Predictions of a model fitted to DFT for materials that may not exist (not simulated directly).

When Li$_{21}$ScNi$_{7}$Ge$_{3}$ (Fm-3m, #225) is calculated with ML-r2SCAN (remark: probably metallic, and in good metals electrons carry most of the heat), the κ$_{L}$,min is 1.16 W/m-K.
We ran ML-r2SCAN on Sb$_{2}$Sr$_{3}$Al (R-3m, #166) (remark: probably metallic, and in good metals electrons carry most of the heat) and found that its κ$_{L}$,min is 0.410 W/m-K.
When IrGe (C2/m, #12) is calculated with ML-r2SCAN (remark: probably metallic, and in good metals electrons carry most of the heat), the κ$_{L}$,min is 0.84 W/m-K.
When GdGa$_{3}$Bi$_{2}$O$_{4}$ (I4$_{1}$22, #98) is calculated with ML-r2SCAN (remark: probably metallic, and in good metals electrons carry most of the heat), the κ$_{L}$,min is 0.643 W/m-K.
We ran ML-r2SCAN on MgCo$_{5}$P$_{2}$ (Immm, #71) (remark: probably metallic, and in good metals electrons carry most of the heat) and found that its κ$_{L}$,min is 1.49 W/m-K.
When Rb$_{2}$Li$_{2}$ThS$_{4}$ (C2/m, #12) is calculated with ML-r2SCAN+rVV10, the κ$_{L}$,min is 0.546 W/m-K.
We ran ML-r2SCAN on Sc3TiP4 (P3m1) (remark: probably metallic, and in good metals electrons carry most of the heat) and found that its κ$_{L}$,min is 1.35 W/m-K.
We ran ML-r2SCAN on AlV$_{3}$GaP$_{3}$O$_{12}$ (R-3m, #166) and found that its κ$_{L}$,min is 1.81 W/m-K.
We ran ML-r2SCAN on NiBi (nickel bismuthide) (P6$_{3}$/mmc, #194) (remark: probably metallic, and in good metals electrons carry most of the heat) and found that its κ$_{L}$,min is 0.581 W/m-K.
When Rh3IrCa3SnSi (P-6) is calculated with ML-r2SCAN (remark: probably metallic, and in good metals electrons carry most of the heat), the κ$_{L}$,min is 0.741 W/m-K.
When BaPd (Cmcm) is calculated with ML-r2SCAN (remark: probably metallic, and in good metals electrons carry most of the heat), the κ$_{L}$,min is 0.332 W/m-K.
We ran ML-r2SCAN on PdZr2 (Fm-3m) (remark: probably metallic, and in good metals electrons carry most of the heat) and found that its κ$_{L}$,min is 0.717 W/m-K.